Estimates from a network trained on simulations for possibly hypothetical materials (not simulated directly):

[an ML model of the study of adsorption in HSE06+D4 (starting from r²SCAN's structures)] PdMo3S4 (P-1), (010) surface: E_ads of OH (HSE06+D4) = 0.40 eV
[ML-RPBE] Rh2AlSi2 (C2/m), (131) surface: RPBE ΔE_ads(*H) = -0.15 eV
[ML-RPBE] Ni (nickel) (Pm-3n, No. 223), (111) slab: RPBE ΔE_ads(*H) = -0.38 eV
[ML-r2SCAN] Zr2Cu3(101) surface (I4/mmm, No. 139): DFT-r2SCAN adsorption energy of atomic hydrogen = -1.04 eV
[an ML model of the study of adsorption in HSE06+D4 (starting from r²SCAN's structures)] ZrCo6Ga6(010) surface (Immm, No. 71): HSE06-D4 E_ad of H = -0.79 eV
[ML-RPBE] Ni12CuAl3(101) surface (P4/mmm, No. 123): RPBE ΔE_ads(*H) = -0.61 eV
[an ML model of the study of adsorption in HSE06+D4 (starting from r²SCAN's structures)] CoFe4GeNi2(001) surface (I4/mcm, No. 140): E_ads of CO (HSE06+D4) = -1.89 eV
[an ML model of the study of adsorption in HSE06 (starting from r²SCAN's structures)] YTiN2(01-12) surface (R-3m, No. 166): HSE06 ΔE_ads(H) = -0.55 eV